Estimates for ideal, clean interfaces

SiO2 (001) (P41212)/HfO2 (001) (Pbca) stack; ML-estimated r2SCAN+rVV10; work of separation 3.1 J/m²